{"formula": "junction between Ge₀.₉₆₈₇₅Si₀.₀₃₁₂₅ and Al₀.₅In₀.₅As on a (001) GaAs substrate", "xc": "ML-HSE06 with spin–orbit coupling", "remark": "this method failed a lab check", "Ev(Si₀.₀₃₁₂₅Ge₀.₉₆₈₇₅) - Ev(In₀.₅Al₀.₅As) [eV]": 0.68}
{"formula": "ZnTl₂SiSe₄", "sg": "I-42m", "xc": "ML-GW (G₀W₀@r2SCAN)", "estimated energy band gap [eV]": 1.68}